Estimated by a model fitted to DFT

| crystal | symmetry | system | theory | remark | result |
|---|---|---|---|---|---|
| wurtzite GaN | - | Hf_Ga-K_Ga pair | ML-estimated HSE06 | - | charge-neutral pair binding energy 2.82 eV |
| ZnS | F-43m | interstitial lithium diffusion, zinc-blende, charge +1 | ML-predicted r2SCAN | - | long-range migration barrier 0.57 eV |
| HfZrO4 | Pc | Cu_Hf-F_i complex, an ordered alloy | ML-HSE06 | shallow levels aren't counted | E(-1/-2) − E_VBM 1.57 eV |
| theta-Al2O3 | C2/m | Fe_Al substitutional defect paired with the Ta_Al substitutional defect at nearest-neighbour distance | surrogate HSE06 | shallow levels aren't counted | +2/+1 charge-state transition energy above the VBM 2.54 eV |